Rough figures, taken from calculations and perturbed at random.

Density functional theory with approximate HSE06 puts the E_bind (isolated defects minus complex) for neutral defects for a complex of an As monovacancy and In replacing Ga in zinc-blende GaAs (F4̄3m) (remark: v_As can rearrange into a lower defect) at 0.4 eV.
Note on a complex of Li replacing Zn and Li replacing Zn in monoclinic InGaZnO₄ (P2/m, ordered alloy) (remark: the host may rearrange around Li_Zn–Li_Zn(0)): E_bind (isolated defects minus complex) for neutral defects with approximate HSE06 is 0.67 eV.
Approximate HSE06 | a complex of a H interstitial defect and a Ca monovacancy in cubic CaF₂ (Fm3̄m) (remark: the host may rearrange around v_Ca(0)) | E_bind (isolated defects minus complex) for neutral defects | about 6.19 eV
For a complex of La replacing Hf and F replacing O in monoclinic HfO₂, the approximate HSE06 E_bind (isolated defects minus complex) for neutral defects is 5.3 eV.
The approximate HSE06 result for the E_bind (isolated defects minus complex) for neutral defects of a complex of N replacing C and B replacing Si in 3C-SiC is 2.39 eV.
Checked the approximate HSE06 E_bind (isolated defects minus complex) for neutral defects for a complex of Y replacing Zr and Al replacing Zr in monoclinic ZrO₂ (remark: the host may rearrange around Al_Zr–Y_Zr(0)) and got 0.94 eV.
For a complex of a Ca monovacancy and La replacing Ca in cubic CaF₂ (Fm3̄m) (remark: the host may rearrange around v_Ca(0)), the E_bind (isolated defects minus complex) for neutral defects expected from approximate HSE06 is 8.01 eV.
With approximate HSE06, the E_bind (isolated defects minus complex) for neutral defects for a complex of Al replacing Hf and Al replacing Hf in polar orthorhombic HfO₂ (Pca2₁) (remark: the host may rearrange around Al_Hf–Al_Hf(0)) is 1.47 eV.
For a complex of Sb replacing Sn and Sb replacing Sn in rutile SnO₂, the E_bind (isolated defects minus complex) for neutral defects expected from approximate HSE06 is about -0.21 eV.
[approximate HSE06] The E_bind (isolated defects minus complex) for neutral defects for a complex of In replacing Cd and Cl replacing Te in zinc-blende CdTe (F4̄3m) is 1.3 eV.
This section concerns a complex of O replacing S and O replacing S in 2H-MoS₂ (P6₃/mmc), whose E_bind (isolated defects minus complex) for neutral defects in approximate HSE06 is about 0.26 eV.
Result for a complex of Zn replacing Ga and Si replacing Ga in beta-Ga₂O₃, approximate HSE06 level, E_bind (isolated defects minus complex) for neutral defects: about 3.71 eV.
Going by approximate HSE06, the E_bind (isolated defects minus complex) for neutral defects for a complex of a Ga monovacancy and an As-on-Ga antisite in zinc-blende GaAs (remark: As_Ga–v_Ga can rearrange into a lower defect; v_Ga can rearrange into a lower defect) should be 2.00 eV.
The approximate HSE06 prediction for the E_bind (isolated defects minus complex) for neutral defects of a complex of Ti replacing Al and Si replacing Al in alpha-Al₂O₃ (R3̄c) is 1.9 eV.
